Estimates from a network trained on simulations for possibly hypothetical materials:

ML-r2SCAN predicts that SrPtSn2Ge in I4mm has an elastic stiffness C44 of 31.7 GPa.